Surrogate-model predictions

According to ML-r²SCAN+rVV10, Cmcm Hf3AlN(001) on P21/c MoO2(100) has a work of separation of 2.8 J m⁻².
At the ML-r²SCAN+rVV10 level, I41md TaAs(001) on P-3m1 SiTe2(10-10) shows a work of separation of 3.2 J m⁻².
At the ML-r²SCAN+rVV10 level, Be (101̄0) [P6₃/mmc] grown on Nb₂Se₃ (101̄) [P2₁/m] shows a work of separation of 0.8 J m⁻².
At the ML-r²SCAN+rVV10 level, a film of Hf (0001) on Sc₂Si₂O₇ (110) (remark: this method failed a lab check: a work of adhesion's change between two substrates) shows a work of separation of 1.6 J m⁻².
According to ML-r²SCAN+rVV10, Pm-3m BaMoO3(100) on Fm-3m SrS(100) (remark: this method failed a lab check: work of separation) has a work of separation of 0.9 J m⁻².
According to ML-r²SCAN+rVV10, AlTi₄N₃ (0001) [P6₃/mmc] grown on ScPdSb (100) [F4̄3m] (remark: this method failed a lab check: work of separation) has a work of separation of 2.8 J m⁻².
According to ML-r²SCAN+rVV10, LiGa (110) [Fd3̄m] grown on Co₂Al₉ (001) [P2₁/c] has a work of separation of 2 J m⁻².
At the ML-r²SCAN+rVV10 level, Er (101̄0) [P6₃/mmc] grown on MgPd (110) [Pm3̄m] shows a work of separation of 2.5 J m⁻².
At the ML-r²SCAN+rVV10 level, FeAl₃Si₂ (110) [Pbcn] grown on MoSi₂ (101) [I4/mmm] shows a work of separation of 3.1 J m⁻².
At the ML-r²SCAN+rVV10 level, CoSi (111) [P2₁3] grown on PbSe (100) [Fm3̄m] (remark: this method failed a lab check: work of separation) shows a work of separation of 1.7 J m⁻².
At the ML-r²SCAN+rVV10 level, P63/mmc LaSeF(10-14) on Fm-3m SrF2(110) shows a work of separation of 0.9 J m⁻².
At the ML-r²SCAN+rVV10 level, Y₂BiO₂ (001) [I4/mmm] grown on KTaO₃ (100) [Pm3̄m] (remark: this method failed a lab check: work of separation) shows a work of separation of 1.1 J m⁻².
According to ML-r²SCAN+rVV10, Im-3m Mo(110) on P-3m1 Nd2O3(0001) (remark: this method failed a lab check: work of separation) has a work of separation of 1.7 J m⁻².
According to ML-r²SCAN+rVV10, Rh₂O₃ (100) [Pbcn] grown on Bi₂GeO₅ (100) [Cmc2₁] has a work of separation of 2.1 J m⁻².
According to ML-r²SCAN+rVV10, Im-3m Fe(110) on R-3m CuCrO2(1-102) (remark: this method failed a lab check: work of separation) has a work of separation of 1.9 J m⁻².
According to ML-r²SCAN+rVV10, Fm-3m Rh(110) on P4/mbm Hf3Ge2(111) has a work of separation of 5.3 J m⁻².